Ba2MgPt4Ge3 (P-4m2) was studied in ML-r2SCAN meta-GGA, where its reflectivity for light of wavelength 633 nm equals 54.0 %. C1 Cr2 Ge2 Y2 (Cc) was studied in ML-r2SCAN meta-GGA, where its reflectivity for light of wavelength 633 nm equals 47.0 %. Mg3 Pt5 (Cmmm) was studied in ML-r²SCAN+rVV10, where its reflectivity for light of wavelength 633 nm equals 61.1 %. Within ML-r²SCAN+rVV10, Mg1 Rb2 Te4 Y1 (P2/m) is found to have a reflectivity for light of wavelength 633 nm of 12.8 %.